Machine-learning estimates, not calculations

formula	space group	case	functional	result
monoclinic HfO2	P21/c	Re replacing a Hf atom paired with Si in place of one Hf atom	estimated HSE06	binding energy (positive if they attract) (between neutral defects) 0.13 eV
4H-SiC	-	complex formed by vanadium at the C position and the Si vacancy	estimated HSE06	binding energy (positive if they attract) (vanadium_C(0) + v_Si(-1) → vanadium_C–v_Si(-1)) 4.73 eV